Estimates, from a fitted model

Columns: ML-estimated band gap [eV]; ML-estimated volume per atom [Å³]; ML-estimated energy of formation [eV/atom]; ML-estimated Young's modulus [GPa]
Mg$_{2}$Ge$_{0.66}$C$_{0.34}$, 0.8 18.84 -0.27 130
EuSc3Co4O12, 1.4 9.83 -2.6 260
K$_{0.6}$Rb$_{0.4}$GeCl$_{3}$, 3.9 29.7 -1.5 16
PbMo0.72W0.28O4, 3.4 14.93 -1.8 62
potassium gadolinium oxide (K$_{3}$GdO$_{4}$), 3.1 18.56 -2.1 53
BeLi2Se4Si, 3.5 20.8 -1.0 51
Na0.94Tl0.06LaS2, 3.3 25.2 -2.1 63
potassium aluminum tin sulfide (KAlSn$_{2}$S$_{6}$), 2.7 25.5 -0.9 36
ZrH$_{5}$C$_{5}$Cl$_{3}$, 3.7 14.75 -0.42 15
La2.97Lu0.03NO3, 2.5 17.15 -3.1 130
Gd3Be2In9SeS19, 2.1 22.3 -1.1 64
CsCd4Ga5Se12, 2.3 27.0 -0.8 44
Se$_{7}$Mo$_{2}$Tm$_{2}$, 0.73 22.5 -1.2 78
Bi1.89In0.11Se3, 0.58 28.3 -0.32 46
sodium lutetium telluride (NaLuTe$_{2}$), 2.3 30.5 -1.4 50
Ca$_{2}$ScPO$_{6}$ (P2$_{1}$/c, #14), 5.1 11.02 -3.4 230
NaSi$_{0.6}$Ge$_{1.4}$N$_{3}$, 4.0 11.58 -0.65 240
thulium molybdenum oxide (Tm$_{2}$Mo$_{2}$O$_{7}$), 0.33 12.06 -2.9 210
Sr$_{0.97}$Ca$_{0.03}$O$_{3}$H$_{4}$, 6.2 9.54 -1.7 52
CaMg$_{2}$Be$_{2}$Ga$_{2}$S$_{8}$, 3.5 19.40 -1.4 80
BaSe$_{3}$Te, 1.4 31.1 -1.0 37
SmSBr, 3.1 28.3 -2.3 43
YbAl$_{3}$P$_{0.4}$B$_{3.6}$O$_{12}$, 3.5 9.07 -3.1 250
strontium lutetium titanium oxide (Sr$_{6}$Lu$_{2}$Ti$_{4}$O$_{17}$), 3.5 12.97 -3.5 230